{"compound": "Cu₃OCl", "space_group": "#67", "method": "ML-r2SCAN", "rigidity modulus [GPa]": 8}
{"compound": "YIn₃Se₆", "space_group": "#11", "method": "ML-r2SCAN+rVV10", "rigidity modulus [GPa]": 22}
{"compound": "AcPtGa₃", "space_group": "#107", "method": "ML-r2SCAN", "rigidity modulus [GPa]": 41}
{"compound": "Tm₂MnSb", "space_group": "#194", "method": "ML-PBEsol", "rigidity modulus [GPa]": 38}